A fitted model's guesses for real and hypothetical materials:

1. Al4RhSi (space group C2/m, #12): ML-r²SCAN plasma frequency ωp 4.91 eV
2. AgNi2Sc2CuSi2 (space group P-4m2): ML-r²SCAN elastic shear modulus 44.6 GPa